# Properties predicted by machine learning for known or invented materials

ML-DFT-r2SCAN run on crystalline Zr₃Tl–a-Al₂O₃ interface (remark: a learned potential made the glass) finished: unrelaxed work of separation = 3.15 J/m²
ML-DFT-r2SCAN run on In3Tc on amorphous ZrO2 (remark: a learned potential made the glass) finished: unrelaxed work of separation = 0.49 J/m²
ML-DFT-r2SCAN run on Pd₃Hf–a-Al₂O₃ interface, with 7 O/nm² at the interface (remark: a learned potential made the glass) finished: unrelaxed work of separation = 3.23 J/m²
ML-DFT-r2SCAN run on MoAg on amorphous ZrO2 (remark: a learned potential made the glass) finished: unrelaxed work of separation = 0.85 J/m²
ML-DFT-r2SCAN run on IrTl–a-Al₂O₃ interface (remark: a learned potential made the glass) finished: unrelaxed work of separation = 0.33 J/m²
ML-DFT-r2SCAN run on Ti₃Sb–a-HfO₂ interface (remark: a learned potential made the glass) finished: unrelaxed work of separation = 2.29 J/m²
ML-DFT-r2SCAN run on crystalline HfW on amorphous ZrO2 (remark: a learned potential made the glass) finished: unrelaxed work of separation = 4.34 J/m²
ML-DFT-r2SCAN run on largely disordered La3Ru on amorphous SiO2 (remark: a learned potential made the glass) finished: unrelaxed work of separation = 3.12 J/m²
ML-DFT-r2SCAN run on TaTi–a-Al₂O₃ interface, with 2 O/nm² at the interface (remark: a learned potential made the glass) finished: unrelaxed work of separation = 3.21 J/m²
ML-DFT-r2SCAN run on crystalline W₃MoC₄–a-HfO₂ interface (remark: a learned potential made the glass) finished: unrelaxed work of separation = 1.62 J/m²
ML-DFT-r2SCAN run on AuPd on amorphous Al2O3 with 7 O/nm² between them (remark: a learned potential made the glass) finished: unrelaxed work of separation = 1.89 J/m²
ML-DFT-r2SCAN run on Mn₃Pt–a-SiO₂ interface (remark: a learned potential made the glass) finished: unrelaxed work of separation = 0.93 J/m²